Values estimated by a neural network for materials that may not exist.

Calculations on the (100) face of LiZnAs (lithium zinc arsenide) [Pnma] with ML-r2SCAN meta-GGA yield an ionization potential (IP) of 3.34 eV. Calculations on a Si dopant on an As site in HoAsO4 (holmium(III) arsenate) [I41/amd] with ML-HSE06 hybrid DFT (remark: further charges may be stable; 4f levels left out) yield a (0/-) CTL above the VBM of 1.18 eV. Calculations on C18H15NO6 [P-1] with ML-r²SCANh yield a static dielectric constant κ of 4.21. Calculations on ScPtSb(100) (F-43m) on an InGaSb2(001) (P-4m2) [zincblende (100)] substrate with ML-r²SCAN+rVV10 with HSE06 band edges yield a valence-band edge of the film above that of the substrate of 0.42 eV. With ML-HSE06 with spin-orbit coupling where it matters, averaged at 300 K, over all directions, we obtain for Y2Bi2Te3S3 [C2/m] a HSE06 mean hole effective mass mh* of 0.45 mₑ. Calculations on CuMgAlPo3 [Cm] with ML-HSEsol yield a static dielectric constant κ of 10.6. Calculations on Co7Ni2B [Pnma] with ML-r2SCAN meta-GGA yield a room-temperature resistivity of 20.1 μΩ-cm. With ML-r2SCAN meta-GGA, we obtain for Ba2Pt4AlSn3 [P-4m2] a plasma frequency ωp of 4.19 eV.